1. Pu3NiO7 (Pm): ML-r2SCAN estimated smallest direct gap 0.56 eV
2. manganese molybdenum oxide MnMo3O8 (Cmc21, No. 36): ML-HSE06 estimated smallest direct gap 1.41 eV
3. lutetium oxide Lu3O5 (P21/c, No. 14): ML-r2SCAN estimated smallest direct gap 3.99 eV
4. C2H7CeO8S (P21/c, No. 14): ML-r2SCAN+rVV10 estimated smallest direct gap 1.33 eV
5. lanthanum ruthenium bromide La6RuBr10 (P-1, No. 2): ML-r2SCAN+rVV10 estimated smallest direct gap 0.29 eV
6. Ra3Te2O8 (P1): ML-r2SCAN+rVV10 estimated smallest direct gap 2.85 eV
7. calcium silver bromide CaAgBr3 (Pnna, No. 52): ML-HSE06 estimated smallest direct gap 4.27 eV
8. potassium cesium indium antimonide K2CsInSb2 (Ibam, No. 72): ML-r2SCAN+rVV10 estimated smallest direct gap 1.07 eV
9. Hg2IF (P-421m, No. 113): ML-r2SCAN+rVV10 estimated smallest direct gap 1.76 eV
10. KNb3O6(SO3)2 (Pbcm, No. 57): ML-HSE06 estimated smallest direct gap 3.38 eV
11. Ge6H3Na2ClO4S (P21/c, No. 14): ML-HSE06 estimated smallest direct gap 3.29 eV
12. Li6TaS4Br3 (I-4, No. 82): ML-HSE06 estimated smallest direct gap 4.06 eV
13. hexacyanocobaltic acid (P-31m, No. 162): ML-r2SCANh estimated smallest direct gap 6.29 eV
14. potassium tantalum molybdenum selenide KTaMoSe4 (Pmm2, No. 25): ML-r2SCAN+rVV10 estimated smallest direct gap 1.05 eV
15. NaCuMgSnS4 (Pc, No. 7): ML-HSE06 estimated smallest direct gap 2.31 eV
16. Si2Ge4Bi2AsS10 (P21/c, No. 14): ML-HSEsol estimated smallest direct gap 1.28 eV